Surrogate-model predictions

formula  case  method  result
zinc-blende CdTe  N_i(-2)  surrogate r2SCAN  migration barrier 1.06 eV
WS2  interstitially diffusing Ta, q = +2, bulk 2H  ML-estimated r2SCAN  rate-limiting migration barrier 1.54 eV